Learned estimates of DFT results for real and hypothetical materials (not calculations):

Within ML-r²SCAN, Ca9V4Ga3Sn39Au (No. 119) is found to have a plasma frequency of 1.90 eV.
Within ML-r²SCAN, PdPt5Zn2 (No. 55) is found to have a plasma frequency of 5.01 eV.
Within ML-r²SCAN, PuMn7OsC3 (No. 38) is found to have a plasma frequency of 1.62 eV.
La4ScFe3Pt8 (No. 166) was studied in ML-r²SCAN, where its r2SCAN plasma frequency equals 2.70 eV.
Y2Ni7Bi8As7 (No. 5) was studied in ML-r²SCAN, where its plasma frequency equals 2.35 eV.
Ag9Ge2Ga (No. 123) was studied in ML-r²SCAN, where its plasma frequency equals 6.79 eV.
Sc6AuZn5 (No. 65) was studied in ML-r²SCAN, where its plasma frequency equals 3.60 eV.
TiRh2N2 (No. 59) was studied in ML-r²SCAN, where its plasma frequency equals 4.59 eV.